# Predictions of a model fitted to DFT (not simulated directly)

AgHg2AlSe4 (I-42m), (102) surface, from the bulk band edges / ML-r2SCAN meta-GGA / ionisation energy: 5.8 eV
aluminum titanium selenide AlTiSe3 (Pnma, orthorhombic) / ML-r2SCAN+rVV10 / shear modulus: 19 GPa
Hf3SiO8 (I-42m), Al on Hf's site, in the growth that favours it most / ML-r2SCAN with HSE06 band edges (remark: further charges may be stable) / formation energy ΔE_f with the Fermi level at the center of the bandgap: -0.1 eV
Na3PrAs2S6 (C2/m) / ML-r2SCAN meta-GGA / hole effective mass: 1.0 m0
wurtzite-derived Zn2PN3, P_Zn / ML-DD-RSH-CAM (remark: further charges may be stable) / ε(0/1−) − E_v: 4.0 eV
Y2MnAg intermetallic (Fm-3m, cubic) / ML-r2SCAN meta-GGA / compression modulus: 61 GPa
Sb (0001) deposited on spinel-type MgAl2O4 (001) / ML-r2SCAN+rVV10 with HSE06 band edges / n-type Schottky barrier: 3.8 eV
lead titanium oxide Pb3TiO5 (P2_1, monoclinic), H_i / an ML model of the study of a defect (r2SCAN, against HSE06's band edges) (remark: further charges may be stable) / ΔH_f of the defect at E_F = E_VBM + E_g/2 in its most favorable growth limit: 0.6 eV
non-crystalline Zr0.68H0.32 (mass density 2.753 g cm⁻³) / ML-r2SCAN+rVV10 (remark: a learned potential made the glass) / formation energy per atom: -0.1 eV atom⁻¹
β-Ga1.75In0.25O3/β-AlGaO3 interface on a (−201) β-Al1.25In0.25Ga0.5O3 substrate / an ML model of a dielectric-dependent hybrid + spin-orbit coupling (remark: this method failed a lab check) / valence-band edge of β-In0.25Ga1.75O3 above that of β-AlGaO3: 0.4 eV
Mn8Mo(PF6)7F6 (P-1), (101) surface / ML-r2SCAN meta-GGA / surface energy σ: 0.2 J/m2
Eu3Cu2Ga2P4 (P-3m1), (0001) surface / ML-r2SCAN meta-GGA / work function φ: 3.9 eV
3C-SiC/amorphous Si0.8P0.2O2.1 interface / ML-r2SCAN with hybrid band edges (remark: a learned potential made the glass; this method failed a lab check) / conduction-band edge of Si0.8P0.2O2.1 above that of 3C-SiC: 3.8 eV
Al (111) on a BiOCl (001) substrate / ML-r2SCAN+rVV10 (remark: this method failed a lab check) / work per unit area to separate the interface into two free surfaces: 0.3 J/m2
tin silicide Sn15Si4 (I-43d, cubic), (3 1 0) facet / ML-RPBE / energy of oxygen adsorption with the revised Perdew–Burke–Ernzerhof (RPBE) functional: -0.5 eV
AlGa2 intermetallic (P6/mmm, hexagonal), (11-20) facet / ML-r2SCAN meta-GGA / work function φ: 4.2 eV